Estimated by a model fitted to DFT

alpha-quartz SiO2 in P3221, N_O-Cu_i pair by ML-HSE06 → binding energy (positive if they attract) (between neutral defects) 4.74 eV
θ-Al2O3, F on O's site next to S on O's site by ML-HSE06 → binding energy of the complex formed via F_O(+1) + S_O(0) → F_O–S_O(+1) 0.27 eV
rutile GeO2 in P42/mnm, nearest-neighbour pair of Se at a site normally held by O and Mg substituting for Ge by estimated HSE06 → binding energy (positive if they attract) (Mg_Ge(-2) + Se_O(0) → Mg_Ge–Se_O(-2)) 0.14 eV
wurtzite AlN in P63mc, substitutional P on the Al sublattice beside Ge substituting for Al by ML-estimated HSE06 → complex binding energy for total charge -3 0.51 eV